{"formula": "Be₆Zn₃Si₃As₃P₇", "sg": "I2₁2₁2₁, No. 24", "case": "(110) surface plane", "xc": "ML-r²SCAN+rVV10", "specific surface energy [J/m^2]": 1.2}
{"formula": "non-crystalline Ge₀.₅₄Sn₀.₂₆Sr₀.₂O₁.₈", "xc": "ML-r²SCAN+rVV10", "remark": "a learned potential made the glass", "density (d) [g/cm³]": 4.9}
{"formula": "crystalline Pt₃Nb/a-HfO₂ gate stack", "xc": "ML-r2SCAN meta-GGA", "remark": "a learned potential made the glass", "unrelaxed work of separation [J/m^2]": 3.0}
{"formula": "Cu₄CdZnP₁₆", "sg": "P1̄, No. 2", "case": "temperature: 300", "xc": "ML-r²SCAN+rVV10", "average LTC at 300 K excluding isotope scattering, from r2SCAN Boltzmann transport calculations [W/mK]": 1.2}